Estimates, from a fitted model

For each compound: ML-estimated band gap energy [electronvolts]; ML-estimated highest phonon frequency [cm⁻¹]; ML-estimated high-frequency dielectric constant; ML-estimated bulk modulus K [GPa]
EuKF₃ = 3.02 324 2.19 43.9
Cd0.95Zn0.05Se = 1.76 202 6.1 53
Ba7Ge2TeSe12 = 1.79 289 5.5 32.9
Pd₂.₇Zn₀.₃Se₄ = 0.56 257 13.7 71
BiBa₃O₄Cl (I4/mcm) = 3.26 612 3.89 46.9
RhGdSm₂O₆ = 2.19 658 5.1 167
TlYO₂ = 2.64 473 5.3 88
YRbSe₂S₆ = 2.11 453 5.1 19.5
Ba₁.₈₅Sr₀.₁₅CdP₂ = 1.35 260 8.7 42.6
Ba₀.₀₅Sr₀.₉₅MnH₃N₃ = 1.75 3108 4.54 47.7
Ti0.95V0.05Se2 = 0.08 312 15.2 38.1
BiS₀.₂₄Se₀.₇₆I = 1.30 246 10.5 23.3
Ge₀.₂₂Te₀.₂Pb₀.₈Se₀.₇₈ = 0.37 129 22.4 41.5
Zn₁.₈Be₁.₂N₂ = 2.60 818 5.5 165
V5.7Cu11P0.3O26 = 1.88 964 4.84 75
RbSbO₂ = 2.96 640 3.34 26.0